Surrogate-model predictions

TiSi2(001) (Fddd) on a hexagonal CdS(0001)B substrate / estimated r²SCAN+rVV10 (remark: this method failed a lab check: work of separation) / work of separation 1.35 J/m²
orthorhombic LaLuO3(100) on a cubic Rb2O(110) substrate / estimated r²SCAN+rVV10 / work of separation 1.08 J/m²
Al(111) on HfN(001) (rock salt structure) / estimated r²SCAN+rVV10 (remark: this method has passed no lab check, and failed one on pairs that react) / work of separation 2.06 J/m²
tetragonal TaAs(001) on a cubic Ir(110) substrate / estimated r²SCAN+rVV10 / work of separation 5.69 J/m²
CsCl-type TbMg(100) on a cubic antiperovskite Na3OCl(100) substrate / estimated r²SCAN+rVV10 (remark: this method failed a lab check: work of separation) / work of separation 2.04 J/m²
L12 VRh3(100) on an orthorhombic PtSi(100) substrate / estimated r²SCAN+rVV10 / work of separation 4.21 J/m²
cubic HfC(100) on a cubic ScAuSn(100) substrate / estimated r²SCAN+rVV10 (remark: this method failed a lab check: work of separation) / work of separation 1.42 J/m²
rhombohedral Y2C(0001) on a rhombohedral TlBiS2(0001) substrate / estimated r²SCAN+rVV10 (remark: this method failed a lab check: work of separation) / work of separation 0.66 J/m²
tetragonal Mo2B(211) on a cubic LaPd3(100) substrate / estimated r²SCAN+rVV10 / work of separation 4.03 J/m²
cubic CoSi2(111) on a trigonal MgO2H2(0001) substrate / estimated r²SCAN+rVV10 (remark: this method failed a lab check: work of separation) / work of separation 0.39 J/m²
P63/mcm Zr5Al3C(10-10) on Pnma NdScO3(100) / estimated r²SCAN+rVV10 (remark: this method failed a lab check: work of separation) / work of separation 2.08 J/m²
tetragonal CdSnAs2(110) on a tetragonal BaSe3(100) substrate / estimated r²SCAN+rVV10 / work of separation 0.57 J/m²
Fm-3m Au(110) on Cmc21 Sr2Nb2O7(010) / estimated r²SCAN+rVV10 (remark: this method failed a lab check: work of separation) / work of separation 0.69 J/m²
I4/mmm Pt2Si(101) on Pnnm Zr2Se(100) / estimated r²SCAN+rVV10 / work of separation 2.09 J/m²
tetragonal Ta2B(001) on a tetragonal BaTiO3(100) substrate / estimated r²SCAN+rVV10 (remark: this method failed a lab check: work of separation) / work of separation 3.45 J/m²
double perovskite Ca3WO6(10-1) on a monoclinic LaTaO4(100) substrate / estimated r²SCAN+rVV10 / work of separation 1.25 J/m²
Pnnm PtGe2(110) on Fddd TiGe2(111) / estimated r²SCAN+rVV10 / work of separation 1.65 J/m²
cubic Ar(110) on an orthorhombic Sb2S3(101) substrate / estimated r²SCAN+rVV10 / work of separation 0.15 J/m²
hexagonal Co(0001) on a WC-type ZrTe(10-11) substrate / estimated r²SCAN+rVV10 / work of separation 3.05 J/m²
cubic V3Sn(100) on a tetragonal Ni2B(101) substrate / estimated r²SCAN+rVV10 / work of separation 4.28 J/m²
tetragonal Pt2Si(112) on an orthorhombic ScSi(010) substrate / estimated r²SCAN+rVV10 / work of separation 3.18 J/m²
low-BaSi2O5(100) on an orthorhombic GeSe(100) substrate / estimated r²SCAN+rVV10 / work of separation 0.38 J/m²
P4/mmm MnPd(101) on Fd-3m SrPd2(111) / estimated r²SCAN+rVV10 / work of separation 2.26 J/m²
MgCu2-type ScNi2(110) on a tetragonal ZrAl3(001) substrate / estimated r²SCAN+rVV10 / work of separation 4.06 J/m²
rutile-type IrO2(100) on a cubic CdTe(110) substrate / estimated r²SCAN+rVV10 (remark: this method failed a lab check: work of separation) / work of separation 1.2 J/m²
Re(0001) on Sr-ended SrZrO3(101) (orthorhombic perovskite structure) / estimated r²SCAN+rVV10 (remark: this method failed a lab check: a work of adhesion's change between two substrates) / work of separation 1.05 J/m²
Ibam Ba2ZnAs2(010) on P-3m1 MgBr2(0001) / estimated r²SCAN+rVV10 / work of separation 0.34 J/m²
Pb(001) on a BaSO4(100) substrate / estimated r²SCAN+rVV10 (remark: this method failed a lab check: a work of adhesion's change between two substrates) / work of separation 0.36 J/m²
rhombohedral MoB2(10-14) on a tetragonal Zr2Ni(110) substrate / estimated r²SCAN+rVV10 / work of separation 4.2 J/m²
tetragonal Na3PaF8(110) on a γ-Sr2GeSe4(100) substrate / estimated r²SCAN+rVV10 / work of separation 0.9 J/m²
P6/mmm SrAg5(0001) on P63/mmc WS2(0001) / estimated r²SCAN+rVV10 (remark: this method failed a lab check: work of separation) / work of separation 0.85 J/m²
cubic ScAuSn(100) on a tetragonal PrOCl(001) substrate / estimated r²SCAN+rVV10 / work of separation 0.45 J/m²